Estimated by a model fitted to DFT

P63/m Nb3Se4(11-20) on Fm-3m PbS(111)
functional: estimated r2SCAN+rVV10
remark: this method failed a lab check: work of separation
work of separation: 0.4 J/m²

Fm-3m Co2MnSn(100) on Fm-3m ZrO2(111)
functional: estimated r2SCAN+rVV10
remark: this method failed a lab check: work of separation
work of separation: 1.8 J/m²

Fm-3m InTe(110) on Cc Cu2GeS3(010)
functional: estimated r2SCAN+rVV10
remark: this method failed a lab check: work of separation
work of separation: 0.7 J/m²

CoPt(001) [P4/mmm]/RuSb2(101) [Pnnm] interface
functional: estimated r2SCAN+rVV10
remark: this method failed a lab check: work of separation
work of separation: 2.8 J/m²